Al4Si13O32 [P1], (011) surface, from the bulk band edges by ML-r²SCAN+U => valence band maximum below the vacuum level 8.28 eV
Hg0.5Zn0.5Se/Si0.875Ge0.125 on Si0.65625Ge0.34375(001) by ML-HSE06 + SOC (remark: this method failed a lab check) => conduction band step from Hg$_{0.5}$Zn$_{0.5}$Se to Si$_{0.875}$Ge$_{0.125}$ 0.43 eV
B$_{2}$O$_{6}$PbZn$_{2}$(010) [Pccn, no. 56], from the bulk band edges by ML-HSE06 => valence band maximum below the vacuum level 7.07 eV
MnO$_{12}$Sb$_{4}$(111) [P2, no. 3], from the bulk band edges by ML-r²SCAN+U => valence band maximum below the vacuum level 8.21 eV
Cl$_{6}$GeSc [P1, no. 1] by ML-r²SCAN+U+rVV10 => predicted bandgap 2.35 eV
Zn$_{0.4375}$Cd$_{0.5625}$Se/In$_{0.25}$Al$_{0.375}$Ga$_{0.375}$As heterojunction on InP(001) by ML-HSE06 + SOC (remark: this method failed a lab check) => valence band step from In$_{0.25}$Al$_{0.375}$Ga$_{0.375}$As to Zn$_{0.4375}$Cd$_{0.5625}$Se -0.74 eV
NbNi$_{3}$/α-Ga$_{2}$O$_{3}$ (0001) by ML-r²SCAN with HSE06 band edges (remark: this method failed a lab check) => φ$_{Bn}$ 0.72 eV
amorphous Se$_{0.37}$Si$_{0.35}$Sb$_{0.17}$Ge$_{0.11}$ by an ML model of a learned potential => ρ$_{mass}$ 4.09 g/cm^3